These calculated values have been blurred a little, so none is exact

Task: estimate the approximate HSE06 result for a vacancy–oxygen defect pair (Va_Si–O_C) in 4H-silicon carbide (P6₃mc, No. 186).
Answer: (1+/0) level relative to the valence band maximum 0.5 eV

Task: estimate the approximate HSE06 result for an oxygen–hydrogen defect pair (Oᵢ–Hᵢ) in alpha-quartz silicon dioxide.
Answer: (0/1−) level relative to the valence band maximum 2.48 eV

Task: estimate the approximate HSE06 result for a vacancy–carbon defect pair (Va_O–C_O) in alpha-aluminum oxide (R3̄c, No. 167).
Answer: (0/1−) level relative to the valence band maximum 5.43 eV

Q: What does approximate HSE06 give for a vacancy–carbon defect pair (Va_N–C_N) in hexagonal gallium(III) nitride?
A: The (2+/0) level relative to the valence band maximum is 0.75 eV.

Task: estimate the approximate HSE06 result for N on S's site next to a vacancy of S in 2H-MoS2 (P63/mmc).
Answer: (0/1−) level relative to the valence band maximum 0.67 eV

Task: estimate the approximate HSE06 result for a vacancy–gallium defect pair (Va_O–Ga_Hf) in monoclinic HZO (Pc, No. 7) (ordered alloy).
Answer: (1−/2−) level relative to the valence band maximum 5.09 eV

Q: What does approximate HSE06 give for a zinc–calcium defect pair (Zn_Al–Ca_Al) in wurtzite aluminum nitride (P6₃mc, No. 186)?
A: The (0/1−) level relative to the valence band maximum is 0.75 eV.

Q: What does approximate HSE06 give for a carbon–beryllium defect pair (C_N–Be_B) in hexagonal boron nitride?
A: The (1+/0) level relative to the valence band maximum is 0.13 eV.

Q: What does approximate HSE06 give for a lithium–vacancy defect pair (Liᵢ–Va_Ge) in diamond-cubic germanium (Fd3̄m, No. 227) (remark: the atom fills the vacancy)?
A: The (1−/2−) level relative to the valence band maximum is 0.34 eV.

Task: estimate the approximate HSE06 result for a vacancy–hafnium defect pair (Va_La–Hf_Al) in rhombohedral LAO.
Answer: (1−/2−) level relative to the valence band maximum 0.95 eV

Task: estimate the approximate HSE06 result for S on As's site next to Si on Ga's site in zinc-blende GaAs (F-43m).
Answer: (2+/1+) level relative to the valence band maximum 0.82 eV

Task: estimate the approximate HSE06 result for a nitrogen–sulfur defect pair (Nᵢ–S_O) in monoclinic hafnia (P2₁/c, No. 14) (remark: S_O–N_i(+5) can rearrange into a lower defect; S_O–N_i(+5) may not be converged; S_O–N_i(+3) can rearrange into a lower defect; S_O–N_i can rearrange into a lower defect; a level of S_O–N_i may be missing).
Answer: (5+/3+) level relative to the valence band maximum 1.47 eV

Task: estimate the approximate HSE06 result for a vacancy of C next to interstitial H in C (Fd-3m).
Answer: (0/1−) level relative to the valence band maximum 3.02 eV

Task: estimate the approximate HSE06 result for a nitrogen–nitrogen defect pair (N_O–N_O) in monoclinic IGZO (P2/m, No. 10) (ordered alloy) (remark: N_O–N_O(+3) may not be converged).
Answer: (3+/2+) level relative to the valence band maximum 2 eV

Task: estimate the approximate HSE06 result for Si on Zr's site next to a vacancy of Zr in monoclinic ZrO2 (P21/c) (remark: the host may rearrange around Si_Zr–v_Zr(0); Si_Zr–v_Zr(-4) may not be converged).
Answer: (0/4−) level relative to the valence band maximum 1.81 eV

Task: estimate the approximate HSE06 result for fluorine substituting for oxygen in cubic yttria (Ia3̄, No. 206).
Answer: (1+/1−) level relative to the valence band maximum 5.46 eV